| compound | symmetry | method | shear modulus [GPa] |
|---|---|---|---|
| Cu2RuO4 | P41 | ML-DFT-r2SCAN | 59 |
| Ru2Pt | Cmcm | ML-DFT-r2SCAN | 160 |
| Li6SiSn2F18 | P63/mcm | ML-r²SCAN+rVV10 | 31.1 |
| Ta2NbBi | P4/nmm | ML-DFT-r2SCAN | 23.2 |